Estimates for ideal, clean interfaces

Within estimated r²SCAN+rVV10, Ti2GaN(10-10) [P6_3/mmc] on top of ZnF2(110) [P4_2/mnm] (remark: this method failed a lab check: work of separation) is found to have an ideal work of separation (W_sep) of 1.29 J/m^2.
Zr(10-10) [P6_3/mmc] on top of Cu2HgSiS4(110) [Pmn2_1] was studied in estimated r²SCAN+rVV10 (remark: this method failed a lab check: work of separation), where its ideal work of separation (W_sep) equals 2.71 J/m^2.